Estimates for ideal, clean interfaces

YNi<sub>2</sub>(111) [Fd-3m] with a Pb(110) [Fm-3m] overlayer
functional: surrogate r2SCAN+rVV10
work of separation (WoS): 2.35 J/m^2

CdZnTe<sub>2</sub>(001) [P-4m2] [zincblende (100)] with an AuI(001) [P4<sub>2</sub>/ncm] overlayer
functional: surrogate r2SCAN+rVV10
work of separation (WoS): 0.26 J/m^2